Estimates for ideal, clean interfaces

Within ML-predicted r2SCAN+rVV10, Fm-3m Pd(110) on P213 PdGa(110) is found to have a work of separation of 4.2 J/m².
Ba2ZrS4(001) (I4/mmm) covered by MgI2(0001) (P-3m1) was studied in ML-predicted r2SCAN+rVV10, where its work of separation equals 0.2 J/m².
Ba2CaWO6(110) (I4/m) covered by Cu2CdGeSe4(001) (I-42m) was studied in ML-predicted r2SCAN+rVV10, where its work of separation equals 0.9 J/m².
Within ML-predicted r2SCAN+rVV10, R-3m KErS2(0001) on Fd-3m Si(100) is found to have a work of separation of 0.4 J/m².
Within ML-predicted r2SCAN+rVV10, Pm-3m TiRe(110) on I4/mmm Ba2ZrO4(001) (remark: this method failed a lab check: work of separation) is found to have a work of separation of 1.1 J/m².
Fd-3m ZrMo2(110) on Fm-3m K2O(110) was studied in ML-predicted r2SCAN+rVV10 (remark: this method failed a lab check: work of separation), where its work of separation equals 2.2 J/m².
Within ML-predicted r2SCAN+rVV10, MoP2(010) (Cmc21) covered by LaPb3(111) (Pm-3m) is found to have a work of separation of 1.3 J/m².
Within ML-predicted r2SCAN+rVV10, CoPt(001) (P4/mmm) covered by PtSe2(0001) (P-3m1) is found to have a work of separation of 1.9 J/m².
I4/mmm HfH2(101) on Fm-3m NaH(100) was studied in ML-predicted r2SCAN+rVV10 (remark: this method failed a lab check: work of separation), where its work of separation equals 0.8 J/m².
Within ML-predicted r2SCAN+rVV10, Pm-3m YZn(100) on P-3m1 PtS2(0001) (remark: this method failed a lab check: work of separation) is found to have a work of separation of 3 J/m².
Within ML-predicted r2SCAN+rVV10, Sn(101) (I41/amd) covered by Ta2C(0001) (P-3m1) is found to have a work of separation of 3.4 J/m².
Ta2C(0001) (P-3m1) covered by LaRh2(110) (Fd-3m) was studied in ML-predicted r2SCAN+rVV10, where its work of separation equals 4.6 J/m².
Cd(0001)/anti-CdI2-structured Nb2C(0001) was studied in ML-predicted r2SCAN+rVV10 (remark: this method has passed no lab check, and failed one on pairs that react), where its work of separation equals 2.9 J/m².
Cmcm ScGe2(021) on Fm-3m NbN(100) was studied in ML-predicted r2SCAN+rVV10, where its work of separation equals 1.7 J/m².
Cu2CdGeSe4(001) (I-42m) covered by Ga2Te5(121) (I4/m) was studied in ML-predicted r2SCAN+rVV10, where its work of separation equals 0.4 J/m².
V6Si5(011) (Ibam) covered by LaPt2(110) (Fd-3m) was studied in ML-predicted r2SCAN+rVV10, where its work of separation equals 3 J/m².